Estimates, from a fitted model

# ML-estimated band gap [eV]; ML-estimated bulk modulus [gigapascals]; ML-estimated energy of formation [eV/atom]; ML-estimated high-frequency dielectric constant; ML-estimated mean atomic volume [Å³]
Bi₂I₀.₉BrCl₀.₁O₂, 1.8, 40.6, -1.1, 6.9, 22.5
Pr3Ir0.96Pt0.04O7, 0.45, 142, -2.8, 6.2, 13.93
SRh2O6, 2.2, 119, -1.1, 5.5, 11.16
Ba₂MgWSe₆, 1.1, 44.2, -1.4, 7.2, 27.2
LiTe2Y, 1.9, 33.1, -1.5, 7.1, 28.6
Zn(TbSe₂)₂, 1.8, 60, -1.7, 6.3, 26.6
Rb₉Sb₁₃S₂₄, 2.0, 17.5, -0.70, 6.1, 29.3
Ga₀.₉₉₅S₀.₉₉₅Er₀.₀₀₀₅Sc₀.₀₀₉₅, 2.5, 31.6, -1.1, 6.5, 21.7